# A fitted model's guesses

LiBaAlP2 in C2/m by ML-r2SCAN+rVV10 -> hole effective mass along the c axis 0.77 m0
Cs3Ca2MgCl9 in P-3m1 by ML-r2SCAN+rVV10 -> hole effective mass along the c axis 3.2 m0
Rb2MoBr2Cl2 in Cmce by ML-r2SCAN+U+rVV10 -> hole effective mass along the c axis 2.49 m0
Sr8RhSi2O14 in C2 by ML-DFT (r2SCAN) -> hole effective mass along the c axis 7.9 m0